Wherever a method is named below, the value is a machine-learned estimate of what it would give, not a calculation or measurement. Some random noise has been added.

Turning to Mo$_2$B(101) coated with Sn(100), with C impurities at 5.0e14 cm⁻² at the boundary (remark: not checked against measurements), the ML-r2SCAN relaxed adhesion energy (work per area to split the interface, minimized over which surface keeps the impurity) amounts to 1.5 J/m^2.
ML-r2SCAN puts the dopant segregation energy (best interface site relative to the semiconductor interior, negative if the interface is preferred) for the Mo interstitial sitting between the Li film and the Ge(001) surface (remark: an idealized interface) at about -2.06 eV.
Question: For the interface between Cr(110) and Si$_2$N$_2$O(110) containing S impurities at 6.6e14 cm⁻² (remark: this method failed its lab check), what is the relaxed separation energy per unit area in ML-r²SCAN+rVV10? Answer: 0.5 J/m^2.
The table lists the ML-HSE06 neutral-interstitial binding energy for the defect in diamond-cubic Ge made by adding the W_i defect to the GaV cluster as 3.3 eV.
Evaluating the bulk-to-interface transfer energy (dopant energy at the best interface site minus that in the semiconductor) for an extra Mn atom between lattice sites at the interface of Ca on Si(001) (remark: an idealized interface) with ML-r2SCAN gives about -1.8 eV.
The work of separation (relaxed separated slabs minus the joined interface, per unit area, with the impurity on its preferred side) obtained with ML-r2SCAN for the Co(0001)/YOF(0001) boundary decorated with Cl at 2.7 atoms per nm² (remark: not checked against measurements) is 0.2 J/m^2.
Property: best-site segregation energy; system: the Pt/Ge(111) heterointerface hosting an interstitial Li atom (remark: an idealized interface); ML-r2SCAN value: -1.4 eV.
With the ML-HSE06 functional, the binding energy (positive if they attract) (between neutral defects) for Br on Si's site next to Sr on Si's site in zinc-blende SiGe (F-43m, an ordered alloy) works out to about 2.1 eV.
The binding energy for neutral defects (isolated defects minus complex) obtained with ML-HSE06 for Li on Ce's site next to W on Ce's site in ceria (CeO2) (Fm-3m) is 0.51 eV.
This section concerns a single Zr interstitial at the ScGe/SiGe(001) interface (remark: an idealized interface), whose segregation energy (minimum dopant energy over interface sites minus its energy within the semiconductor) in ML-r2SCAN is -1.40 eV.
Using ML-r2SCAN, we find that the bulk-to-interface transfer energy (dopant energy at the best interface site minus that in the semiconductor) for the Ti$_2$Ga$_3$/Si(111) interface with Sb substituting for Si (remark: an idealized interface) is about -0.6 eV.
The table lists the ML-r2SCAN best-site segregation energy (interface minus semiconductor interior) for one N atom in an interstitial position placed at the CuAl$_2$-on-Ge(110) interface (remark: an idealized interface) as -4.0 eV.
The table lists the ML-r2SCAN dopant segregation energy for substitutional As in the interfacial region of Ta$_{0.8}$Zr$_{0.2}$O$_{2.4}$/SiGe$_3$(001) (remark: an idealized interface; a learned potential made the glass) as -0.55 eV.
Q: What is the ML-HSE06 binding energy (positive if they attract) (between neutral defects) for the zinc-phosphorus pair (Zn_i–P_Y) in C-type yttrium oxide? A: 2.93 eV.
